A machine-learned model estimated all of the following values to approximate the stated functional; they are not calculations or measurements. Some random noise has been added.

According to ML-predicted r2SCAN+rVV10, the impurity-modified work of separation for Nb(110) on Ti-ended Ti₂AlN(0001) (211 MAX type) with a sheet density of 3.9e14 S atoms per cm² between them (remark: this method has passed no lab check, and failed one on pairs that react) equals 3.21 J m-2.
Next is a tungsten interstitial complexed with a zirconium interstitial (W_i–Zr_i) in 4H-carborundum, where ML-predicted hybrid DFT (HSE06) puts the binding energy (positive if they attract) (between neutral defects) at 3.5 eV.
Entry for substitutional Ga on the Si site at the NbSi₂ (CrSi2 type)/SiGe(100) interface (remark: an idealized interface): ML-predicted DFT (r2SCAN) dopant segregation energy (positive if the dopant prefers the semiconductor interior to every interface site) = -0.9 eV.
The ML-predicted hybrid DFT (HSE06) number for the complex binding energy (positive if bound) for neutral pair from neutral constituents of Ta substituting for Hf neighboring Te substituting for O in monoclinic hafnium oxide (P2₁/c) is about 0.34 eV.
[ML-predicted DFT (r2SCAN)] The segregation energy (dopant energy at the best interface site minus that inside the semiconductor) for a single Zr interstitial at the buried interface of Nb-covered Si(110) (remark: an idealized interface) is -2.8 eV.
This section concerns Co incorporated on the Si sublattice neighboring B in an interstitial position in 4H-carborundum, whose binding energy (energy cost of separating the pair) for neutral defects in ML-predicted hybrid DFT (HSE06) is 5.08 eV.
